| formula | symmetry | system | functional | IP [eV] |
|---|---|---|---|---|
| RbNi2HTe2O8 | P-1, #2 | (1 1 0) facet, from the bulk band edges | ML-HSE06 | 6.41 |
| diphosphorus triselenide | R3, #146 | (11-20) facet, from the bulk band edges | ML-HSE06 | 5.95 |